Estimated by a model fitted to DFT

ML-r2SCAN+rVV10 run on YB6(111) [Pm-3m] on top of ScPd3(111) [Pm-3m] finished: work per unit area to separate the interface into two free surfaces = 3.77 J m-2
ML-r2SCAN+rVV10 run on Ta3N5(110) [Cmcm] on top of InPO4(011) [Cmcm] finished: work per unit area to separate the interface into two free surfaces = 1.45 J m-2
ML-r2SCAN+rVV10 run on SrSn(001) [Cmcm] on top of NiBr2(0001) [R-3m] (remark: this method failed a lab check: work of separation) finished: work per unit area to separate the interface into two free surfaces = 0.41 J m-2
ML-r2SCAN+rVV10 run on TaAs(001) [I41md] on top of Co2Si(001) [Pnma] finished: work per unit area to separate the interface into two free surfaces = 4.59 J m-2
ML-r2SCAN+rVV10 run on P4/mmm MnAl(001) on Pnma PtSi(011) finished: work per unit area to separate the interface into two free surfaces = 3.03 J m-2
ML-r2SCAN+rVV10 run on NiMnSb(111) [F-43m] on top of Ti3InN(100) [Pm-3m] finished: work per unit area to separate the interface into two free surfaces = 3.09 J m-2
ML-r2SCAN+rVV10 run on Mo5Ge3(101) [I4/mcm] on top of Re(0001) [P63/mmc] finished: work per unit area to separate the interface into two free surfaces = 4.74 J m-2
ML-r2SCAN+rVV10 run on Co2FeAl(111) [Fm-3m] on top of VN(100) [Fm-3m] finished: work per unit area to separate the interface into two free surfaces = 3.55 J m-2
ML-r2SCAN+rVV10 run on film of Ca(111) on AlF3(01−12) (remark: this method failed a lab check: a work of adhesion's change between two substrates) finished: reversible work per unit area to separate the interface into two free surfaces = 1.08 J m-2
ML-r2SCAN+rVV10 run on film of Ir(001) on Ca-terminated CaSnO3(010) (remark: this method failed a lab check: a work of adhesion's change between two substrates) finished: reversible work per unit area to separate the interface into two free surfaces = 1.37 J m-2
ML-r2SCAN+rVV10 run on Ga2O3(100) [C2/m] on top of InI(010) [Cmcm] finished: work per unit area to separate the interface into two free surfaces = 0.39 J m-2
ML-r2SCAN+rVV10 run on P63/mmc Lu(10-10) on Pm-3m TiIr3(110) finished: work per unit area to separate the interface into two free surfaces = 5.32 J m-2
ML-r2SCAN+rVV10 run on ScB2(11-20) [P6/mmm] on top of HfW2(100) [Fd-3m] finished: work per unit area to separate the interface into two free surfaces = 5.49 J m-2
ML-r2SCAN+rVV10 run on TiAl(001) [P4/mmm] on top of Ca3WO6(001) [P21/c] (remark: this method failed a lab check: work of separation) finished: work per unit area to separate the interface into two free surfaces = 2.69 J m-2
ML-r2SCAN+rVV10 run on NbN(10-10) [P-6m2] on top of CuAu3(111) [Pm-3m] finished: work per unit area to separate the interface into two free surfaces = 1.31 J m-2
ML-r2SCAN+rVV10 run on I4/m Nb5Se4(100) on F-43m ZnSe(110) (remark: this method failed a lab check: work of separation) finished: work per unit area to separate the interface into two free surfaces = 0.25 J m-2
ML-r2SCAN+rVV10 run on Pm-3m SrTl(110) on Pm-3m Pd3Sn(111) finished: work per unit area to separate the interface into two free surfaces = 2.06 J m-2
ML-r2SCAN+rVV10 run on P4/nmm TaMoN(001) on P4/mmm Ba2Nb5O9(001) finished: work per unit area to separate the interface into two free surfaces = 2.1 J m-2
ML-r2SCAN+rVV10 run on P42/mnm MoO2(100) on Fm-3m Co2MnGa(100) finished: work per unit area to separate the interface into two free surfaces = 2.6 J m-2
ML-r2SCAN+rVV10 run on Pm-3n V3Sb(100) on P63/mmc VP(10-10) finished: work per unit area to separate the interface into two free surfaces = 3.36 J m-2
ML-r2SCAN+rVV10 run on Au(110) [Fm-3m] on top of BN(110) [F-43m] (remark: this method failed a lab check: work of separation) finished: work per unit area to separate the interface into two free surfaces = 0.8 J m-2
ML-r2SCAN+rVV10 run on Ti2InN(0001) [P63/mmc] on top of TaSe3(10-1) [P21/m] finished: work per unit area to separate the interface into two free surfaces = 2.67 J m-2
ML-r2SCAN+rVV10 run on Ta4N5(001) [I4/m] on top of Ti4O5(001) [I4/m] finished: work per unit area to separate the interface into two free surfaces = 3.54 J m-2
ML-r2SCAN+rVV10 run on Zr2Si(101) [I4/mcm] on top of PrHg(100) [Pm-3m] finished: work per unit area to separate the interface into two free surfaces = 2.56 J m-2